Estimates from a network trained on simulations:

[ML-DFT (r2SCAN)] tetragonal nickel palladium germanide (NiPd4Ge5) [P4/mmm]: K_0 = 138 GPa
[ML-r2SCAN with HSE06 band edges] Ag2B2TeS3 [C2], B vacancy (remark: further charges may be stable): (+1/0) charge transition level above the VBM = 0.5 eV
[ML-hybrid DFT (HSE06)] rhombohedral lithium silver mercury bromide (LiAgHg2Br6) [R-3]: estimated VBM–CBM gap = 2.4 eV
[ML-DFT (r2SCAN)] amorphous Ni0.63Al0.29Zr0.08 alloy (remark: a learned potential made the glass): mass density = 7.0 g/cm3
[ML-r2SCAN+U] rhombohedral Sr3TeO6 [R-3], (10-11)-oriented surface: ionization potential (IP) = 4.1 eV
[ML-hybrid DFT (HSE06)] a-Te0.59Ga0.25S0.11Si0.05 (remark: a learned potential made the glass): estimated band gap excluding tail states = 1.5 eV
[ML-DFT (r2SCAN)] orthorhombic Sn2SiAsSb2 [Fmm2]: plasma energy = 5.4 eV
[ML-DFT (r2SCAN)] film of crystalline CdW on a-HfO2 (remark: a learned potential made the glass; this method failed a lab check): EWF = 3.8 eV
[ML-r2SCAN+rVV10] orthorhombic Ag3TeSe5 [Cmc21]: estimated VBM–CBM gap = 0.0 eV
[ML-HSE06 + spin-orbit coupling] CdMgS (25% Cd)/In0.625Ga0.375As0.8125P0.1875, coherently strained to (001)-oriented GaAs (remark: this method failed a lab check): valence band lineup (first layer measured from the second layer) = -2.2 eV
[ML-r2SCAN+rVV10] Fm-3m Cu(111) on Pm-3m PdCu3(111) (remark: this method failed a lab check): ideal work of separation = 3.6 J m-2
[ML-r2SCAN with HSE06 band edges] HfSn on InAlP2(001) (remark: this method failed a lab check): n-type barrier height = 1.0 eV